crystal  space group  system  theory  remark  result
ordered In0.75Ga0.25N  Cm  Co_Ga center  ML-r2SCAN with HSE06 band edges  further charges may be stable  trap level Et − Ev (-1/0) 1.15 eV
AuBa2NRh  P4/mmm  -  ML-DFT-r2SCAN  without LO-TO splitting  top zone-centre optical mode 498 cm-1